# A fitted model's guesses for known or invented materials (not calculations)

Within ML-r2SCAN meta-GGA, the Zn–Mn antisite pair in Ca₂La₆Mn₂₁Zn₉ (Ima2) (charge: 0) is found to have a total energy change on exchanging the positions of two nearby atoms of -0.1 eV. Within ML-r2SCAN+rVV10, YB₂ (112̄0) [P6/mmm] on top of PbS (110) [Fm3̄m] (remark: this method failed a lab check) is found to have an ideal work of separation of 1.7 J/m2. A radium-on-bismuth antisite (Ra_Bi) in RaBi₂B₄O₁₀ (P2₁/c) was studied in ML-HSE06 hybrid DFT (remark: further charges may be stable), where its (0/1-) defect level above the top of the valence band equals 0.7 eV. Within ML-r2SCAN+rVV10 with HSE06 band edges, HfSe₃ (001) [P2₁/m] with a Zr (0001) [P6₃/mmc] overlayer (remark: this method failed a lab check) is found to have a φ_Bn of -0.1 eV. Ru5ZnAl6 (Immm) was studied in ML-r2SCAN meta-GGA, where its plasma frequency equals 3.9 eV. Nickel substituting for zinc (Ni_Zn) in Zn₂P₂S₆ (C2/m) was studied in ML-HSE06 hybrid DFT (remark: further charges may be stable), where its (1+/0) defect level above the top of the valence band equals 0.0 eV. TcMoW₆C₈ (Imma) was studied in ML-r2SCAN meta-GGA, where its modulus of elasticity in shear equals 249 GPa. Within ML-r2SCAN+rVV10 with HSE06 band edges, Na (110) in contact with NaCl (110) (rock salt structure) is found to have a φ_Bn of 1.2 eV. Ga₈AuN₇ (F4̄3m) was studied in ML-r2SCAN meta-GGA, where its average linear thermal expansion coefficient at 300 K equals 6 10⁻⁶/K. Within ML-r2SCAN+rVV10 with HSE06 band edges, P42/mnm Bi2MgO6(100) on P3121 Se(10-10) is found to have a ΔE_v (Bi₂MgO₆ relative to Se) of -1.7 eV. Hg dissolved in Ta at 500 K was studied in ML-r2SCAN meta-GGA, where its segregation free energy at grain boundaries (ΔF_seg) equals -0.5 eV. IrRh₃S₆ (311̄) (C2/c) was studied in ML-r2SCAN meta-GGA, where its surface energy equals 1.0 J/m2. Within ML-r2SCAN+rVV10 with HSE06 band edges, F-43m TiPtGe(100) on P42/mmc PtS(101) is found to have a ΔE_v (TiPtGe relative to PtS) of 0.3 eV. crystalline IrW on an a-ZrO₂ substrate was studied in ML-r2SCAN meta-GGA (remark: a learned potential made the glass; this method failed a lab check), where its effective work function equals 4.4 eV. Ga₀.₂₅Al₀.₇₅As/Zn₀.₆₈₇₅Hg₀.₃₁₂₅S grown on InP(001) was studied in ML-HSE06+SOC (remark: this method failed a lab check), where its ΔE_v (Al₀.₇₅Ga₀.₂₅As relative to Hg₀.₃₁₂₅Zn₀.₆₈₇₅S) equals 0.6 eV. RuCoP₆ (C2/m) was studied in ML-r2SCAN meta-GGA, where its plasma frequency equals 1.6 eV. Within ML-r2SCAN+U and HSE06, KV(HPO3)2 (Cmc21) is found to have a static dielectric constant κ of 7. GaP (110) [F4̄3m] on a CdS (110) [F4̄3m] substrate was studied in ML-r2SCAN+rVV10 with HSE06 band edges, where its ΔE_v (GaP relative to CdS) equals 1.0 eV. CdInPS (Pmn21) was studied in ML-r2SCAN+rVV10 (remark: without LO-TO splitting), where its highest Γ-point phonon frequency equals 340 cm-1. C6H12N2O3 (P-1) (at 300 K) was studied in ML-r2SCAN meta-GGA, where its isotopically pure lattice thermal conductivity equals 1.9 W/m·K. a ZrNi₂Ga contact on In₂AsP (001) was studied in ML-r2SCAN meta-GGA, where its energy per unit interface area equals 0.0 J/m2. CrSi₄O₁₀ (P1̄) was studied in ML-r2SCAN+U, where its hole mass equals 15 mₑ. PbI₂ (0001) [P6₃mc] [4H polytype] on top of KPrS₂ (101̄4) [R3̄m] was studied in ML-r2SCAN+rVV10 (remark: this method failed a lab check), where its ideal work of separation equals 0.2 J/m2. Within ML-r2SCAN meta-GGA, HfIrAl (Cmcm) is found to have a modulus of elasticity in shear of 83 GPa.